{"formula": "silicon aluminum oxynitride glass (Si₀.₅₉Al₀.₄₁O₁.₃₂₈N₀.₃₁₁)", "xc": "ML-r2SCAN with HSE06's shift", "remark": "a learned potential made the glass; this method failed a lab check", "estimated E_Tauc [eV]": 5.77}
{"formula": "Ccce AuSn4(010) on C2/c Bi2Se3O10(110)", "xc": "ML-r2SCAN+rVV10", "remark": "this method failed a lab check", "separation work [J m-2]": 0.31}
{"formula": "S₀.₂₈Ge₀.₂₆Te₀.₂₃Se₀.₂₃ glass", "xc": "ML-r2SCAN+rVV10", "remark": "a learned potential made the glass", "modulus of elasticity in tension [GPa]": 16.1}
{"formula": "NaTaO3", "sg": "R-3", "case": "(0001) surface", "xc": "ML-r2SCAN+rVV10", "ionization energy [eV]": 5.45}
{"formula": "triclinic ordered Cs₂Sr₀.₅Ca₀.₅F₄", "sg": "P1̄, No. 2", "xc": "ML-DFT (r2SCAN)", "electronic contribution to the dielectric constant": 2.20}
{"formula": "orthorhombic CoH₃Na", "sg": "Cmcm, No. 63", "xc": "ML-DFT (r2SCAN)", "heat of formation [eV per atom]": -0.12}
{"formula": "Al2GeO5", "sg": "Cmcm", "xc": "ML-DFT (r2SCAN)", "r2SCAN high-frequency relative permittivity": 3.19}
{"formula": "P4/nmm BaHCl(001) on Pnma LaLuO3(100), fit 3", "xc": "ML-r2SCAN+rVV10", "remark": "this method failed a lab check", "separation work [J m-2]": 0.68}
{"formula": "aluminum hafnium oxynitride glass (Al₀.₅₄Hf₀.₄₆O₁.₄₁₃N₀.₂₁₁)", "xc": "ML-DFT (r2SCAN)", "remark": "a learned potential made the glass", "DC dielectric constant": 14.3}
{"formula": "crystalline HfZrN₂/a-SiO₂ interface", "xc": "ML-DFT (r2SCAN)", "remark": "a learned potential made the glass", "work per unit area to separate the interface without relaxation [J m-2]": 0.79}
{"formula": "tetragonal ordered Na₀.₂₅Li₀.₇₅N₃", "sg": "I4̄m2, No. 119", "xc": "ML-DFT (r2SCAN)", "hole effective mass mh* [m_e]": 4.2}
{"formula": "hexagonal SrTe", "sg": "P6₃/mmc, No. 194", "case": "(0001) surface plane", "xc": "ML-r2SCAN+rVV10", "ionization energy [eV]": 4.97}
{"formula": "orthorhombic YScO₃ (001)/TiO₂ (110) (P4₂/mnm) interface", "xc": "ML-r2SCAN+rVV10", "remark": "this method failed a lab check", "separation work [J m-2]": 1.74}
{"formula": "RbLaS2", "sg": "R-3m", "case": "(10-14) surface", "xc": "ML-r2SCAN+rVV10", "ionization energy [eV]": 4.77}
{"formula": "tetragonal As₃GeLa₅Mn₅Sb₄", "sg": "I4₁22, No. 98", "xc": "ML-DFT (r2SCAN)", "K0 [GPa]": 63}
{"formula": "MgBeSn2P4", "sg": "I-4", "xc": "ML-HSEsol", "ε(0)": 10.9}
{"formula": "Y in the Rh matrix (T = 500 K)", "xc": "ML-DFT (r2SCAN)", "free energy of grain boundary segregation [eV]": -1.22}
{"formula": "Br in the Ag matrix (T = 400 K)", "xc": "ML-DFT (r2SCAN)", "free energy of grain boundary segregation [eV]": -0.60}
{"formula": "hexagonal AsPd₂", "sg": "P6̄2m, No. 189", "xc": "ML-DFT (r2SCAN)", "ρ(300 K) [μΩ cm]": 56}
{"formula": "monolayer Bi₂Te₃/TiSe₂", "xc": "ML-r2SCAN+rVV10 with HSE06 band edges", "remark": "this method failed a lab check", "barrier height ΦBn [eV]": 0.26}
{"formula": "cubic LaCd (111)/hexagonal WSe₂ (0001) interface", "xc": "ML-r2SCAN+rVV10", "remark": "this method failed a lab check", "separation work [J m-2]": 0.90}
{"formula": "tetragonal Ag₂BaSr₂", "sg": "P4/mbm, No. 127", "case": "(100) surface plane", "xc": "ML-DFT (r2SCAN)", "surface formation energy [J m-2]": 0.49}
{"formula": "orthorhombic F₂₄PtRuV₈", "sg": "Amm2, No. 38", "xc": "ML-HSE06+D3", "estimated Eg [eV]": 0.99}
{"formula": "tetragonal Ge₇In₆Pd₅Pt₉", "sg": "I4̄m2, No. 119", "xc": "ML-DFT (r2SCAN)", "K0 [GPa]": 142}